According to ML-DFT (r2SCAN), TiTa4W3 (Pmmm) has an ωp of 5.60 eV. At the ML-r2SCAN+rVV10 level, Pb2MgSe3 (P-31m) (remark: without LO-TO splitting) shows a highest-frequency Γ mode without LO–TO splitting of 224 cm^-1. At the ML-DFT (r2SCAN) level, Hf6Sc3Ni4Ge2 (P6_3/mmc) shows a ΔHf of -0.51 eV atom⁻¹. According to ML-r2SCAN+rVV10, C6H10N8O8Zn3 (P2_1/c) has a hole effective mass of 9.5 mₑ.